{"formula": "Nd6GdBi2Au3O18", "sg": "P-1", "xc": "ML-r2SCAN shifted to the HSE06 gap", "remark": "4f levels left out", "predicted onset above band gap [eV]": 0.40}
{"formula": "Cd3In2Cl8", "sg": "C2/m", "xc": "ML-r2SCAN+rVV10 shifted to the HSE06 gap", "predicted onset above band gap [eV]": 0.18}
{"formula": "Rb2CeI2Cl4", "sg": "C2/m", "xc": "ML-r2SCAN+rVV10 shifted to the HSE06 gap", "predicted onset above band gap [eV]": 0.19}
{"formula": "NaBa4Sc2B8O18Cl3", "sg": "P42nm", "xc": "ML-r2SCAN shifted to the HSE06 gap", "predicted onset above band gap [eV]": 0.44}
{"formula": "SrCdP2O7", "sg": "P21/c", "xc": "ML-r2SCAN shifted to the HSE06 gap", "predicted onset above band gap [eV]": 0.86}
{"formula": "TlBiHf2(BO3)4", "sg": "P2", "xc": "ML-r2SCAN shifted to the HSE06 gap", "predicted onset above band gap [eV]": 0.17}
{"formula": "Ce2In21SiAs7S26", "sg": "P-1", "xc": "ML-r2SCAN shifted to the HSE06 gap", "predicted onset above band gap [eV]": 0.77}
{"formula": "SrCa2O3", "sg": "C2/m", "xc": "ML-r2SCAN+rVV10 shifted to the HSE06 gap", "predicted onset above band gap [eV]": 0.29}
{"formula": "Cs2Li3AgS3", "sg": "P1", "xc": "ML-r2SCAN shifted to the HSE06 gap", "predicted onset above band gap [eV]": 0.18}
{"formula": "RbK(OH)Cl", "sg": "P21/m", "xc": "ML-r2SCAN shifted to the HSE06 gap", "predicted onset above band gap [eV]": 0.15}
{"formula": "tin(II) selenide (SnSe)", "sg": "Fddd", "xc": "ML-r2SCAN+rVV10 shifted to the HSE06 gap", "predicted onset above band gap [eV]": 0.31}
{"formula": "AuIn5S8", "sg": "C2", "xc": "ML-r2SCAN+rVV10 shifted to the HSE06 gap", "predicted onset above band gap [eV]": 0.17}
{"formula": "TiCO4", "sg": "Cmmm", "xc": "ML-r2SCAN shifted to the HSE06 gap", "predicted onset above band gap [eV]": 0.80}
{"formula": "CaMg30VO32", "sg": "P4/mmm", "xc": "ML-r2SCAN+U shifted to the HSE06 gap", "predicted onset above band gap [eV]": 2.48}
{"formula": "AuVSe2", "sg": "P21/c", "xc": "ML-r2SCAN+rVV10 shifted to the HSE06 gap", "predicted onset above band gap [eV]": 0.12}
{"formula": "FrLaTa2O7", "sg": "P4/mmm", "xc": "ML-r2SCAN shifted to the HSE06 gap", "predicted onset above band gap [eV]": 1.10}
{"formula": "AlMn2VO6", "sg": "P1", "xc": "ML-r2SCAN+U shifted to the HSE06 gap", "predicted onset above band gap [eV]": 0.11}
{"formula": "TcAlSi", "sg": "P4/nmm", "xc": "ML-r2SCAN shifted to the HSE06 gap", "predicted onset above band gap [eV]": 0.73}
{"formula": "RbBa2SbO5", "sg": "Immm", "xc": "ML-r2SCAN shifted to the HSE06 gap", "predicted onset above band gap [eV]": 0.65}
{"formula": "RuBrO3", "sg": "C2/m", "xc": "ML-r2SCAN+rVV10 shifted to the HSE06 gap", "predicted onset above band gap [eV]": 0.12}
{"formula": "HfTiN2I2", "sg": "Pmm2", "xc": "ML-r2SCAN+rVV10 shifted to the HSE06 gap", "predicted onset above band gap [eV]": 0.20}
{"formula": "RaBiO2Br", "sg": "Cmcm", "xc": "ML-r2SCAN shifted to the HSE06 gap", "predicted onset above band gap [eV]": 0.43}
{"formula": "HgTl2S4", "sg": "I-4", "xc": "ML-r2SCAN+rVV10 shifted to the HSE06 gap", "predicted onset above band gap [eV]": 0.03}
{"formula": "NaNb13O33", "sg": "C2/m", "xc": "ML-r2SCAN shifted to the HSE06 gap", "predicted onset above band gap [eV]": 0.90}